# Approximate values from a learned model for known or invented materials (not calculations)

## monoclinic YLuSi2S2 (P21)
ML-DFT-PBEsol results
shear modulus: 51 GPa

## orthorhombic BaSrSi2 (Pmc21)
ML-DFT-r2SCAN results
shear modulus: 27 GPa

## hexagonal CoNi24Ge6Ru (P63/mmc)
ML-DFT-r2SCAN results
shear modulus: 87 GPa

## Ac4Be3O9 (I213)
ML-DFT-r2SCAN results
shear modulus: 50 GPa

## monoclinic Ba3SrIn12Ag12 (C2/m)
ML-DFT-r2SCAN results
shear modulus: 22 GPa

## ZnGa2GeP4 (I-4)
ML-DFT-r2SCAN results
shear modulus: 57 GPa

## trigonal Rh6RuTe8 (P-3m1)
ML-r²SCAN+rVV10 results
shear modulus: 53 GPa

## orthorhombic CaTi2C3 (Immm)
ML-DFT-r2SCAN results
shear modulus: 89 GPa

## hexagonal Y2Ni3Ga (P63/mmc)
ML-DFT-r2SCAN results
shear modulus: 47 GPa

## cubic V3Pd3C (Fd-3m)
ML-DFT-r2SCAN results
shear modulus: 86 GPa

## tetragonal LaMg9Pt2 (I41/amd)
ML-DFT-PBEsol results
shear modulus: 26 GPa

## tetragonal Ni2Mo3O8 (I4mm)
ML-r²SCAN+U+rVV10 results
shear modulus: 73 GPa

## hexagonal Na5Pd10Ga16 (P63/m)
ML-DFT-r2SCAN results
shear modulus: 32 GPa

## rhombohedral MgUSiPb2O8 (R3m)
ML-DFT-r2SCAN results
shear modulus: 47 GPa

## orthorhombic Rb3TlNi4O14 (Pbam)
ML-r²SCAN+U+rVV10 results
shear modulus: 24 GPa

## triclinic Rb4Gd3LuBe4Se12 (P-1)
ML-r²SCAN+rVV10 results
shear modulus: 21 GPa